lead(111)/lithium metasilicate (100) (lithium metasilicate type) was studied in ML-r²SCAN+rVV10 with HSE06 band edges, where its electron Schottky barrier equals 3.5 eV.
The (100) surface of KAuSe2 (P4/mbm) was studied in ML-r²SCAN+D4, where its γ_surf equals 0.3 J/m².